Machine-learning estimates, not calculations

At the surrogate r²SCAN+rVV10 level, a Ca(111)/wolframite-type MgWO$_{4}$(010) stack (remark: this method failed a lab check: a work of adhesion's change between two substrates) shows a work of separation W$_{sep}$ of 1.21 J/m^2.
According to surrogate r²SCAN+rVV10, SrN$_{6}$(001) with a TlAsS$_{2}$(001) overlayer has a work of separation W$_{sep}$ of 0.29 J/m^2.
At the surrogate r²SCAN+rVV10 level, LiGa(111) with a Be(10-11) overlayer shows a work of separation W$_{sep}$ of 1.25 J/m^2.
According to surrogate r²SCAN+rVV10, PrScO$_{3}$(001) with a SrN$_{6}$(011) overlayer has a work of separation W$_{sep}$ of 1.25 J/m^2.
At the surrogate r²SCAN+rVV10 level, P63/mmc Zr(0001) on Fm-3m Co2FeAl(110) shows a work of separation W$_{sep}$ of 4.17 J/m^2.
According to surrogate r²SCAN+rVV10, a Sc(0001)/Ta-terminated TaN(0001) (tungsten carbide type) stack (remark: this method has passed no lab check, and failed one on pairs that react) has a work of separation W$_{sep}$ of 4.17 J/m^2.
At the surrogate r²SCAN+rVV10 level, hexagonal Co(10-11) with a Ta$_{2}$C(10-10) overlayer shows a work of separation W$_{sep}$ of 5.03 J/m^2.
According to surrogate r²SCAN+rVV10, β-W(100) with a Pd$_{4}$Se(001) overlayer has a work of separation W$_{sep}$ of 5.34 J/m^2.
According to surrogate r²SCAN+rVV10, Pm-3m PrCd(100) on P-43m Cu3NbSe4(100) (remark: this method failed a lab check: work of separation) has a work of separation W$_{sep}$ of 2.15 J/m^2.
According to surrogate r²SCAN+rVV10, a Ba(110)/fluorite-type BaF$_{2}$(110) stack (remark: this method failed a lab check: a work of adhesion's change between two substrates) has a work of separation W$_{sep}$ of 0.52 J/m^2.
At the surrogate r²SCAN+rVV10 level, Ba$_{2}$PbO$_{4}$(110) with a SiC$_{2}$N$_{4}$(110) overlayer shows a work of separation W$_{sep}$ of 0.38 J/m^2.
At the surrogate r²SCAN+rVV10 level, Pnma GdScO3(100) on F-43m CdTe(110) shows a work of separation W$_{sep}$ of 0.45 J/m^2.
According to surrogate r²SCAN+rVV10, CoPt(001) with a ZrB$_{2}$(0001) overlayer has a work of separation W$_{sep}$ of 5.58 J/m^2.
At the surrogate r²SCAN+rVV10 level, a Cu$_{3}$Au(111)/β-NaFeO2-type MgSiN$_{2}$(100) stack (remark: this method failed its lab check) shows a work of separation W$_{sep}$ of 1.72 J/m^2.
According to surrogate r²SCAN+rVV10, Sb(0001) with a Bi(0001) overlayer has a work of separation W$_{sep}$ of 0.47 J/m^2.
According to surrogate r²SCAN+rVV10, Pm-3m FeNi3(110) on R-3m PdCoO2(01-12) has a work of separation W$_{sep}$ of 2.88 J/m^2.
According to surrogate r²SCAN+rVV10, Ba$_{2}$CaWO$_{6}$(112) with an Au(100) overlayer (remark: this method failed a lab check: work of separation) has a work of separation W$_{sep}$ of 1.08 J/m^2.
At the surrogate r²SCAN+rVV10 level, Fm-3m HoTe(100) on I4/m Nb4N5(100) shows a work of separation W$_{sep}$ of 1.89 J/m^2.
At the surrogate r²SCAN+rVV10 level, NbRh$_{3}$(110) with a Bi(01-12) overlayer shows a work of separation W$_{sep}$ of 2.77 J/m^2.
At the surrogate r²SCAN+rVV10 level, LiCl(100) with an AgCuS(010) overlayer shows a work of separation W$_{sep}$ of 0.23 J/m^2.
According to surrogate r²SCAN+rVV10, P4132 Ta3Al2C(100) on P42/mnm RuIn3(001) (remark: this method failed a lab check: work of separation) has a work of separation W$_{sep}$ of 3.21 J/m^2.
At the surrogate r²SCAN+rVV10 level, TiP$_{2}$S$_{6}$(100) with an AuSn$_{4}$(001) overlayer (remark: this method failed a lab check: work of separation) shows a work of separation W$_{sep}$ of 0.28 J/m^2.
According to surrogate r²SCAN+rVV10, Hf$_{3}$AlN(001) with a NbPd$_{3}$(101) overlayer has a work of separation W$_{sep}$ of 3.97 J/m^2.
At the surrogate r²SCAN+rVV10 level, KN$_{3}$(112) with an AuSn(10-10) overlayer (remark: this method failed a lab check: work of separation) shows a work of separation W$_{sep}$ of 0.38 J/m^2.
According to surrogate r²SCAN+rVV10, Ca$_{2}$Ta$_{2}$O$_{7}$(110) with a LiBr(110) overlayer has a work of separation W$_{sep}$ of 0.61 J/m^2.
At the surrogate r²SCAN+rVV10 level, Mo$_{3}$B$_{2}$(100) with a Gd$_{2}$BiO$_{2}$(001) overlayer shows a work of separation W$_{sep}$ of 3.22 J/m^2.
According to surrogate r²SCAN+rVV10, P42/mnm SnO2(100) on R-3m KDyS2(10-11) has a work of separation W$_{sep}$ of 0.7 J/m^2.
According to surrogate r²SCAN+rVV10, R-3m B13C2(0001) on F-43m SiGe(110) (remark: this method failed a lab check: work of separation) has a work of separation W$_{sep}$ of 2.87 J/m^2.
According to surrogate r²SCAN+rVV10, Fm-3m NbN(100) on I4/mmm TaNi2(001) has a work of separation W$_{sep}$ of 3.67 J/m^2.
According to surrogate r²SCAN+rVV10, Cu$_{2}$CdSnS$_{4}$(001) with a MoSi$_{2}$(110) overlayer (remark: this method failed a lab check: work of separation) has a work of separation W$_{sep}$ of 1.28 J/m^2.
At the surrogate r²SCAN+rVV10 level, Pm-3m NiAl(110) on R-3m NaYS2(0001) (remark: this method failed a lab check: work of separation) shows a work of separation W$_{sep}$ of 0.48 J/m^2.
At the surrogate r²SCAN+rVV10 level, CaGa$_{2}$As$_{2}$(10-14) with an α-W(110) overlayer (remark: this method failed a lab check: work of separation) shows a work of separation W$_{sep}$ of 2.12 J/m^2.